{"formula": "Al0.9375Ga0.0625As0.875P0.125/InGaP (68.75% In), pseudomorphic on GaAs(001)", "xc": "ML-HSE06+SOC", "remark": "this method failed a lab check", "ΔEv (Al0.9375Ga0.0625As0.875P0.125 relative to In0.6875Ga0.3125P) [eV]": -0.16}
{"formula": "Si0.09375Ge0.90625/Si on Si0.5Ge0.5(001)", "xc": "ML-HSE06+SOC", "remark": "this method failed a lab check", "ΔEv (Si0.09375Ge0.90625 relative to Si) [eV]": 0.70}
{"formula": "AlGaAs (68.75% Al)/Al0.8125Ga0.1875As0.3125P0.6875, pseudomorphic on GaAs(001)", "xc": "ML-HSE06+SOC", "remark": "this method failed a lab check", "ΔEv (Al0.6875Ga0.3125As relative to Al0.8125Ga0.1875As0.3125P0.6875) [eV]": 0.30}
{"formula": "AlGaN (43.75% Al)/InAlN (31.25% In), pseudomorphic on ZnO(10−10)", "xc": "ML-HSE06+SOC", "remark": "this method failed a lab check", "ΔEv (Al0.4375Ga0.5625N relative to In0.3125Al0.6875N) [eV]": -0.11}
{"formula": "MgSe0.0625Te0.9375/MgS on CdTe(001)", "xc": "ML-HSE06+SOC", "remark": "this method failed a lab check", "ΔEv (MgSe0.0625Te0.9375 relative to MgS) [eV]": 1.05}
{"formula": "Hg0.5Zn0.375Mg0.125S/AlAs on AlAs0.5625P0.4375(001)", "xc": "ML-HSE06+SOC", "remark": "this method failed a lab check", "ΔEv (Hg0.5Zn0.375Mg0.125S relative to AlAs) [eV]": -0.69}
{"formula": "In0.9375Al0.0625As0.375P0.625/GaAsSb (43.75% Sb), pseudomorphic on In0.375Al0.625As(001)", "xc": "ML-HSE06+SOC", "remark": "this method failed a lab check", "ΔEv (In0.9375Al0.0625As0.375P0.625 relative to GaAs0.5625Sb0.4375) [eV]": -0.58}
{"formula": "SiGe (56.25% Ge)/Si0.78125Ge0.125Sn0.09375, pseudomorphic on Si0.0625Ge0.9375(001)", "xc": "ML-HSE06+SOC", "remark": "this method failed a lab check", "ΔEv (Si0.4375Ge0.5625 relative to Si0.78125Ge0.125Sn0.09375) [eV]": 0.13}